Machine-learning estimates, not calculations

BAs in F-43m, Ta migration by the interstitial mechanism, zinc-blende, charge 0 by ML-r2SCAN meta-GGA -> migration barrier 2.71 eV